Estimated by a model fitted to DFT

At the estimated HSE06 level, the Ni_i-O_i pair in monoclinic ZrO2 shows a binding energy (attraction positive) for Ni_i(+1) + O_i(-2) → Ni_i–O_i(-1) of 0.83 eV.
At the ML-estimated HSE06 level, the N_O substitutional defect and an extra Co atom between lattice sites side by side in monoclinic HfO2 shows an energy lowering upon pairing, N_O(-1) + Co_i(+2) → N_O–Co_i(+1) of 0.99 eV.